# A fitted model's guesses for materials that may not exist (not simulated directly)

We ran ML-r2SCAN and r2SCAN+rVV10 on In3PaSn2Te6 (C2/m) and found that its high-frequency dielectric constant is 16.4.

We ran ML-HSE06 on tetragonal YAuF6 (I4/m) and found that its high-frequency dielectric constant is 2.45.

We ran ML-HSEsol on tetragonal MgPdSe2 (P42/mmc) and found that its high-frequency dielectric constant is 6.94.

When orthorhombic Ca2Al2O5 (Fmmm) is calculated with ML-r2SCAN, the electronic dielectric permittivity ε_el (r2SCAN meta-GGA) is 3.21.

When Ni3TeO6 (Imm2) is calculated with ML-r2SCAN+U and HSE06, the high-frequency dielectric constant is 4.11.

We ran ML-HSE06 on tetragonal CuMg2AlSe4 (I-42m) and found that its high-frequency dielectric constant is 5.08.

When rhombohedral Sc4Te3S3 (R3m) is calculated with ML-r2SCAN, the electronic dielectric permittivity ε_el (r2SCAN meta-GGA) is 9.7.

We ran ML-HSE06 on monoclinic SrFeVO5 (C2/c) and found that its high-frequency dielectric constant is 4.29.

We ran ML-r2SCAN on orthorhombic Mg5Al6O14 (Pmma) and found that its electronic dielectric permittivity ε_el (r2SCAN meta-GGA) is 2.93.

We ran ML-HSE06 on Cs3NaMo2O8 (P-3m1) and found that its high-frequency dielectric constant is 2.70.

When triclinic As2Au2S7O (P-1) is calculated with ML-HSEsol, the high-frequency dielectric constant is 5.26.

When tetragonal Rb2Ta2Sb2O11 (I-4c2) is calculated with ML-r2SCAN, the high-frequency dielectric constant is 3.73.

We ran ML-r2SCAN on orthorhombic Zr3TiGe12O32 (P2221) and found that its electronic dielectric permittivity ε_el (r2SCAN meta-GGA) is 3.45.

We ran ML-r2SCANh on PbNb2O6 (R-3m) and found that its high-frequency dielectric constant is 5.40.

When tetragonal LiIO4 (I41/a) is calculated with ML-r2SCANh, the high-frequency dielectric constant is 2.93.

We ran ML-r2SCAN on hexagonal PbBi2S4 (P-6) and found that its high-frequency dielectric constant is 12.3.

When monoclinic Sb4S5 (P21/m) is calculated with ML-r2SCAN, the electronic dielectric permittivity ε_el (r2SCAN meta-GGA) is 10.1.

We ran ML-HSE06 on NAlB14 (Imma) and found that its high-frequency dielectric constant is 8.1.

We ran ML-r2SCAN on triclinic Rb8Li2BeSn5Te18 (P-1) and found that its electronic dielectric permittivity ε_el (r2SCAN meta-GGA) is 6.16.

We ran ML-r2SCAN on monoclinic Li3TlIn2O6 (C2/m) and found that its high-frequency dielectric constant is 4.23.

We ran ML-r2SCAN on FeAsTe (P21/c) and found that its high-frequency dielectric constant is 22.0.

When triclinic RbSb2Se4 (P-1) is calculated with ML-r2SCAN, the electronic dielectric permittivity ε_el (r2SCAN meta-GGA) is 8.8.

When Zn2Ge2AsP3 (C2) is calculated with ML-r2SCAN, the electronic dielectric permittivity ε_el (r2SCAN meta-GGA) is 11.1.

We ran ML-r2SCAN on CdFe12O19 (P63mc) and found that its electronic dielectric permittivity ε_el (r2SCAN meta-GGA) is 6.23.